Predictions of a model fitted to DFT for real and hypothetical materials (not calculations)

- Cr2LaSr3As2O12 (P1, No. 1): ML-HSE ε_inf 4.41
- Ta2SrBa3N6 (P-3m1, No. 164): ML-HSE ε_inf 4.99
- SbYO4 (Imma): ML-HSE ε_inf 3.66
- CsCeSiS4 (Pnma): ML-HSE ε_inf 4.11
- ZrBa4S6 (R-3c, No. 167): ML-HSE ε_inf 5.26
- Cr2Rb2O7 (C2/c, No. 15): ML-r²SCAN ε_inf 2.75
- K2Se2O7 (Cmc21, No. 36): ML-r²SCANh ε_inf 2.41
- Al2YSmO6 (Pmn21, No. 31): ML-r²SCAN ε_inf 3.96
- KNa5I6 (C2/m): ML-r²SCAN and r²SCAN+rVV10 ε_inf 3.15
- VGaO4 (Cmcm, No. 63): ML-r²SCAN ε∞ (r2SCAN) 4.08
- HgO (P3221, No. 154): ML-r²SCAN ε∞ (r2SCAN) 5.69
- NaGeSbO5 (C2/c): ML-r²SCAN ε∞ (r2SCAN) 3.25
- β-UCdO4: ML-HSE ε_inf 4.35
- Sr16Si7IrO32 (P-1, No. 2): ML-r²SCANh ε_inf 3.11
- SnBaS (P3m1, No. 156): ML-HSE ε_inf 8.9
- Ca6Ga2As2S5 (R-3m): ML-r²SCAN ε∞ (r2SCAN) 6.63
- AgFeO2 (P63/mmc): ML-r²SCAN ε_inf 7.39
- Si3B4 (P2/m, No. 10): ML-r²SCAN ε∞ (r2SCAN) 11.8
- Ti2Sb2As2Ir2Pd (Cc, No. 9): ML-HSE ε_inf 17.7
- CoAg2C2N2 (C2/m, No. 12): ML-HSE ε_inf 5.83
- AgIn8Na3S12Cl4 (R3m, No. 160): ML-r²SCAN and r²SCAN+rVV10 ε_inf 5.14
- Cs4Te2Se7S (C2, No. 5): ML-r²SCAN and r²SCAN+rVV10 ε_inf 5.92
- Fe(H2AsO4)2·2H2O (P21/c, No. 14): ML-r²SCAN+U+rVV10 and HSE06 ε_inf 2.62
- cation-ordered rocksalt NbLi3O4: ML-HSE ε_inf 3.60